Estimates from a network trained on simulations for real and hypothetical materials:

formula	symmetry	system	theory	remark	result
trigonal Cu₂Zn₇	P-31m	-	ML-r²SCAN	-	rigidity modulus 40.6 GPa
Ba₂OTe (001) [P4/nmm] contacted by Co₂MnAl (100) [Fm-3m]	-	-	ML-r²SCAN+rVV10 with HSE06 band edges	this method failed a lab check	Schottky barrier height for electrons 0.22 eV
glassy La₀.₁₂Ga₀.₀₄As₀.₁₄Te₀.₂₂S₀.₄₈	-	-	ML-r²SCAN+D3	a learned potential made the glass	energy of formation -0.45 eV atom⁻¹
LaMn6GeSbP3O20	P-1	-	ML-r²SCAN+U and HSE06	-	ε_inf 3.28
Pt	-	Hf as a dilute alloying solute	ML-r²SCAN	-	heat of solution ΔH_sol from the pure element -4.50 eV
monoclinic KCoIrS₃	P2₁/m	-	ML-r²SCAN+rVV10	-	bulk modulus K 48.2 GPa
Cs2TlTaO4	Imm2	-	ML-GW (G0W0 from r²SCAN)	-	estimated VBM–CBM gap 5.72 eV
tetragonal Mo₂Nb₃B₅	P4/mmm	-	ML-r²SCAN	-	estimated VBM–CBM gap 0.00 eV
Li2CaGeO4	I-42m	interstitial F, in the growth that favours it most	ML-r²SCAN with HSE06 band edges	further charges may be stable	energy of defect formation with the Fermi level at the gap centre 2.43 eV
tetragonal HgGa₂S₄	I-4	V_S× center, under sulfur-rich conditions	ML-r²SCAN+rVV10	-	defect formation enthalpy ΔHf 2.19 eV
YIr on Si(110), with segregated Ir	-	-	ML-r²SCAN with HSE06 band edges	this method failed a lab check	Schottky barrier height for electrons 0.48 eV
film of ZnO (0001)A [P6₃mc] on AlNbO₄ (20-1) [C2/m]	-	-	ML-r²SCAN+rVV10 with HSE06 band edges	-	valence band offset (ZnO relative to AlNbO₄) 0.51 eV
film of Pt₂Sn₃ on InGaAs₂ (110)	-	-	ML-r²SCAN	-	areal energy density of the interface 0.69 J m-2
monoclinic BaNiV₂O₇	P2₁/c	at T = 300 K	ML-r²SCAN	-	κ_lat without phonon-isotope scattering 1.86 W/(m K)
amorphous Si91Mg9 oxynitride with 40% N	-	-	ML-r²SCAN+rVV10	a learned potential made the glass	mass density (ρ) 2.68 g/cm^3
glassy As₀.₆₆S₀.₃₄	-	-	ML-HSE	a learned potential made the glass	estimated band gap (tail states excluded) 2.07 eV
tetragonal BaSO₄	I4₁/amd	-	ML-r²SCAN	-	effective mass of electrons 0.61 m_0
monoclinic Zr₃Ta₉Ge₄B₈	Cm	-	ML-r²SCAN	-	formation enthalpy -0.77 eV atom⁻¹
glassy Mg₀.₆₅Al₀.₂₅Si₀.₁O₁.₂₃	-	-	ML-r²SCAN	a learned potential made the glass	estimated bandgap energy with band tails included 3.68 eV
Pm-3m BaNbO3(100) on Fd-3m ZnAl2O4(111)	-	-	ML-r²SCAN+rVV10	this method failed a lab check	work per unit area to separate the interface into two free surfaces 2.89 J m-2
rhombohedral ScIn₂AlO₆	R3	V_O center, Δμ at the growth limit of lowest defect ΔHf	ML-r²SCAN with HSE06 band edges	further charges may be stable	energy of defect formation with the Fermi level at the gap centre 0.76 eV
orthorhombic Rb₂BaHo₂Cu₂Te₆S₆	Pbca	-	ML-r²SCAN+rVV10	without LO-TO splitting	highest Γ-point phonon frequency 374 1/cm
trigonal Zr₃RuCu₂	P-3m1	-	ML-r²SCAN	-	intraband plasma frequency 3.59 eV
orthorhombic BaSr₃O₄	Cmmm	-	ML-r²SCAN, quasi-harmonic to first order	-	direction-averaged linear expansion coefficient αL(300 K) computed with the r2SCAN functional 13.5 10⁻⁶/K